| formula | symmetry | method | mean atomic volume [Å^3/atom] |
|---|---|---|---|
| Ti2Hf3C5 | Amm2 | ML-r²SCAN | 11.6 |
| Al2Mn2Ti | P4/mbm | ML-r²SCAN | 15.2 |
| Rh6Pd4Nb2Mn2Zr | P4/mmm | ML-r²SCAN | 15.1 |
| Bi2In2Te3S3 | P1 | ML-vdW-DF-cx | 29.7 |
| Ca6Cd3Pb3Se11S | Pnma | ML-HSE | 26.9 |
| La8Hf3TiMn2 | P-4m2 | ML-r2SCAN+U | 29.4 |
| KP4N7 | Pnma | ML-r²SCAN | 11.7 |
| IrN2Br4 | P-1 | ML-r2SCAN+rVV10 | 27.7 |